Estimates from a network trained on simulations for materials that may not exist (not calculations).

Within ML-DD-RSH-CAM, Al on Mg's site in MgCO3 [R-3c] (remark: further charges may be stable) is found to have a transition level above valence band (+1/0) of 8.2 eV.
Within ML-HSE06, interstitial Pr in PrAlO3 [Pnma] (remark: further charges may be stable; 4f levels left out) is found to have a transition level above valence band (+1/0) of 4.8 eV.